Machine-learning estimates, not calculations

{"formula": "monoclinic zirconia", "case": "Re_Zr-O_i pair", "xc": "estimated HSE06", "remark": "shallow levels aren't counted", "triple acceptor level (-2/-3) above E_v [eV]": 5.13}
{"formula": "C", "sg": "Fd-3m", "case": "interstitial H next to interstitial Na", "xc": "surrogate HSE06", "remark": "shallow levels aren't counted", "donor level (+1/0) above E_v [eV]": 2.27}